crystal & functional & remark & energy of formation ΔE$_{f}$ [eV atom⁻¹] \\
\hline
amorphous Si68Al32 oxynitride with 33% N & ML-r2SCAN+rVV10 & a learned potential made the glass & -2.32 \\